Formula & Space group & Case & Theory & Remark & Transition level above valence band (0/-1) [eV] \\
\hline
kieserite (MgSO$_4$·H$_2$O) & - & Cu incorporated on the Mg sublattice & ML-r2SCAN with HSE06 band edges & further charges may be stable & 4.7 \\
monoclinic Ag$_2$InGaTe$_2$Se$_2$ & C2, no. 5 & Sb incorporated on the In sublattice & ML-DD-RSH-CAM & further charges may be stable & 1.4 \\
rhombohedral Bi$_6$SeO$_{12}$ & R$\bar{3}$, no. 148 & Au incorporated on the Bi sublattice & ML-r2SCAN with HSE06 band edges & further charges may be stable & 1.6 \\
tetragonal CaSiSe$_3$ & I4$_1$/a, no. 88 & Li incorporated on the Ca sublattice & ML-DD-RSH-CAM & further charges may be stable & 0.6 \\
Cs2CuNbS4 & Imm2 & Cs vacancy & ML-r2SCAN with HSE06 band edges & further charges may be stable & 0.7 \\
GaAlAs2 & R3m & Eu on Ga's site & ML-r2SCAN with HSE06 band edges & further charges may be stable & 0.9 \\
triclinic HgGe$_3$Sb$_2$P$_8$Au$_3$ & P1, no. 1 & missing Au atom & ML-DD-RSH-CAM & further charges may be stable & 0.0 \\
tetragonal SnF$_4$ & I4/mmm, no. 139 & In incorporated on the Sn sublattice & ML-HSE06 & further charges may be stable & 1.5 \\
triclinic NaLiGa$_2$Ge$_2$ & P$\bar{1}$, no. 2 & Ga-on-Ge antisite & ML-r2SCAN with HSE06 band edges & further charges may be stable & 0.0 \\
Cu2MgSiTe3S & Cm & V on Mg's site & ML-r2SCAN+rVV10 with HSE06 band edges & further charges may be stable & 1.6 \\
monoclinic LiAgGa$_2$S$_4$ & Pc, no. 7 & O incorporated on the S sublattice & ML-HSE06 & further charges may be stable & 3.1 \\
rhombohedral CaMgAsI & R$\bar{3}$m, no. 166 & O incorporated on the I sublattice & ML-r2SCAN+rVV10 with HSE06 band edges & further charges may be stable & 0.4 \\